Please note that all values here are machine-learned estimates of the indicated method's results, not actual calculations or measurements. Some random noise has been added.

At the ML-hybrid DFT (HSE06) level, the association energy (isolated defects minus complex) for neutral pair from neutral constituents for Ba on Ge's site next to S on Ge's site in diamond-cubic Ge (Fd-3m) is 2.83 eV.
If ML-DFT (r2SCAN) is used for Ce(111) on Sr-ended orthorhombic perovskite-structured SrHfO<sub>3</sub>(101) with 0.33 ML of Mg trapped beneath the film (remark: not checked against measurements), the resulting relaxed film-substrate work of separation is 1.4 J/m^2.
Here the pair binding energy for neutral defects (energy released on pairing) for Pd on Sn's site next to W on Sn's site in rutile SnO2 (P42/mnm) is given by ML-hybrid DFT (HSE06) as about 0.4 eV.
The ML-hybrid DFT (HSE06) value of the incremental binding energy (separate cluster and interstitial minus the combined complex, all neutral) for a single Nb interstitial added to a vacant site bordered by three In in substitutional positions in α-germanium is 2.16 eV.
The ML-hybrid DFT (HSE06) data give the binding energy (positive if they attract) (between neutral defects) for a defect pair of Sn replacing Zn and Ru replacing Zn in ZnSe as 0.8 eV.
The short answer is that the ML-r2SCAN+rVV10 relaxed work of separation (impurity left on the energetically preferred surface) for the interface between TiN(001) and fluorite-structured CaF<sub>2</sub>(110) containing 1.2e15 Cr atoms per square centimetre (remark: this method failed a lab check: a work of adhesion's change between two substrates) is 1.11 J/m^2.
ML-r2SCAN+rVV10 puts the relaxed work of separation (cost per unit area of detaching the film, with the impurity on the more favourable face) for Ti(0001) bonded to WC-ended ζ-Fe2N-structured W<sub>2</sub>C(110) with C at 7.5 atoms per nm² in between (remark: this method has passed no lab check, and failed one on pairs that react) at 6.82 J/m^2.
For the segregation energy (best interface site versus semiconductor bulk, negative values favour pile-up) for interstitial vanadium in the interfacial region of TiGe<sub>2</sub>/Si(111) (remark: an idealized interface), the ML-DFT (r2SCAN) value is about -2.4 eV.
For a system consisting of the complex formed when an interstitial Sc atom joins a vacancy decorated with one Ge on adjacent substitutional sites in Si (remark: all defects neutral), the ML-hybrid DFT (HSE06) incremental interstitial binding energy is about 3.38 eV.
The ML-hybrid DFT (HSE06) result for the pair binding energy (positive if bound) for neutral pair from neutral constituents of the (Cl_i–Sc_Si) defect complex in silicon (Si) is 2.1 eV.
Property: impurity-modified work of separation; system: W(110) on B-ended aluminium diboride-structured ScB<sub>2</sub>(11-21) with Mg at 1/2 monolayer coverage trapped beneath the film (remark: this method has passed no lab check, and failed one on pairs that react); ML-r2SCAN+rVV10 value: 1.9 J/m^2.
Using ML-hybrid DFT (HSE06), we find that the pairing energy (energy released on pairing) for neutral defects for Mg on Ge's site next to interstitial Li in zinc-blende SiGe (F-43m, an ordered alloy) is about 1.8 eV.
The complex binding energy (energy released on pairing) for neutral pair from neutral constituents for As on O's site next to interstitial B in wurtzite BeO (P63mc), according to ML-hybrid DFT (HSE06), is 6.4 eV.
Estimated solute segregation energy (energy with the dopant at its preferred interface site less that with it in the semiconductor) for interstitial S at the boundary between Si(110) and a film of NiB (remark: an idealized interface) (ML-DFT (r2SCAN)): about -3.8 eV.
The film-substrate work of separation (including relaxation, with the impurity remaining on the surface where it is more stable) for In(101) bonded to rock salt-structured SrO(001) with an amount of C equivalent to 1.15 ML in between (remark: this method failed a lab check: a work of adhesion's change between two substrates), according to ML-r2SCAN+rVV10, is about 0.7 J/m^2.
As for the Zr_i defect at the ZrGe<sub>2</sub> (C49)/Ge(001) interface (remark: an idealized interface), the segregation energy with ML-DFT (r2SCAN) comes out at -3.48 eV.
We report the ML-hybrid DFT (HSE06) total vacancy-dopant binding energy for a vacancy whose nearest neighbours include two Al and two C in diamond cubic Si (Fd-3m) (remark: all defects neutral) as about 2.5 eV.
